Estimated by a model fitted to DFT

Task: estimate the estimated r2SCAN+rVV10 result for a dititanium nitride (111) (P4₂/mnm)/YGe₃ (010) (Cmcm) junction.
Answer: interface separation energy 3.6 J/m2

Q: What does estimated r2SCAN+rVV10 give for a cadmium chloride (0001) (R3̄m)/yttrium disilicate (110) (C2/m) junction?
A: The interface separation energy is 0.5 J/m2.

Task: estimate the estimated r2SCAN+rVV10 result for a sodium arsenide (0001) (P6₃/mmc)/barium aluminate (0001) (P6₃22) junction.
Answer: interface separation energy 2.1 J/m2

Task: estimate the estimated r2SCAN+rVV10 result for a TiW (111) (Fd3̄m) [bcc (111)]/tungsten disilicide (001) (I4/mmm) junction.
Answer: interface separation energy 4.7 J/m2

Task: estimate the estimated r2SCAN+rVV10 result for an yttrium platinum antimonide (100) (F4̄3m)/Ca₃SnO (100) (Pm3̄m) junction.
Answer: interface separation energy 1.2 J/m2

Q: What does estimated r2SCAN+rVV10 give for a TiRu (110) (Pm3̄m)/molybdenum diphosphide (111) (Cmc2₁) junction?
A: The interface separation energy is 3.9 J/m2.

Q: What does estimated r2SCAN+rVV10 give for a copper gallium telluride (110) (I4̄2d)/potassium sulfide (110) (Fm3̄m) junction?
A: The interface separation energy is 0.5 J/m2.

Task: estimate the estimated r2SCAN+rVV10 result for P4/nmm LaOCl(001) on P3121 Te(10-10).
Answer: interface separation energy 0.2 J/m2

Task: estimate the estimated r2SCAN+rVV10 result for a zirconium disilicide (001) (Cmcm)/erbium oxyselenide (0001) (P3̄m1) junction (remark: this method failed a lab check: work of separation).
Answer: interface separation energy 1.4 J/m2

Task: estimate the estimated r2SCAN+rVV10 result for a titanium monosilicide (210) (Pnma)/technetium (0001) (P6₃/mmc) junction.
Answer: interface separation energy 4.2 J/m2

Task: estimate the estimated r2SCAN+rVV10 result for the gallium (010)–berlinite-type gallium phosphate (011̄2) interface (remark: this method failed a lab check: a work of adhesion's change between two substrates).
Answer: work of interfacial separation per unit area 1.1 J/m2

Q: What does estimated r2SCAN+rVV10 give for a carbon (0001) (P6₃/mmc)/iridium oxide (100) (P4₂/mnm) junction?
A: The interface separation energy is 0.4 J/m2.

Q: What does estimated r2SCAN+rVV10 give for I4/mmm MoSi2(110) on Pnna BiNbO4(010) (remark: this method failed a lab check: work of separation)?
A: The interface separation energy is 0.6 J/m2.

Q: What does estimated r2SCAN+rVV10 give for a tantalum dioxide (100) (P4₂/mnm)/titanium (0001) (P6₃/mmc) junction?
A: The interface separation energy is 4 J/m2.

Q: What does estimated r2SCAN+rVV10 give for a rhenium (0001) (P6₃/mmc)/Ba₂PCl (0001) (R3̄m) junction (remark: this method failed a lab check: work of separation)?
A: The interface separation energy is 0.7 J/m2.

Task: estimate the estimated r2SCAN+rVV10 result for Fm-3m Al(111) on Pnnm OsP2(010) (remark: this method failed a lab check: work of separation).
Answer: interface separation energy 2.4 J/m2

Task: estimate the estimated r2SCAN+rVV10 result for an indium nitride (101̄0) (P6₃mc)/Ba₂ZnN₂ (101) (I4/mmm) junction.
Answer: interface separation energy 0.9 J/m2

Task: estimate the estimated r2SCAN+rVV10 result for P-6m2 MoC(10-10) on Pm-3m PbTiO3(100) (remark: this method failed a lab check: work of separation).
Answer: interface separation energy 1.4 J/m2

Q: What does estimated r2SCAN+rVV10 give for an aluminum carbide (0001) (R3̄m)/cadmium telluride (111)A (F4̄3m) junction?
A: The interface separation energy is 0.4 J/m2.

Task: estimate the estimated r2SCAN+rVV10 result for a praseodymium dihydride (111) (Fm3̄m)/BaPdS₂ (010) (Cmcm) junction (remark: this method failed a lab check: work of separation).
Answer: interface separation energy 1 J/m2

Task: estimate the estimated r2SCAN+rVV10 result for a LiGa (100) (Fd3̄m)/cadmium tin arsenide (100) (I4̄2d) junction (remark: this method failed a lab check: work of separation).
Answer: interface separation energy 1.4 J/m2

Q: What does estimated r2SCAN+rVV10 give for the palladium (111)–Si-terminated A15-type trivanadium silicide (111) interface (remark: this method has passed no lab check, and failed one on pairs that react)?
A: The work of interfacial separation per unit area is 4.5 J/m2.

Task: estimate the estimated r2SCAN+rVV10 result for a HoMg (100) (Pm3̄m)/zinc oxide (101̄0) (P6₃mc) junction (remark: this method failed a lab check: work of separation).
Answer: interface separation energy 3 J/m2

Task: estimate the estimated r2SCAN+rVV10 result for the cobalt (0001)–ζ-Fe2N-type divanadium carbide (110) interface (remark: this method has passed no lab check, and failed one on pairs that react).
Answer: work of interfacial separation per unit area 4.2 J/m2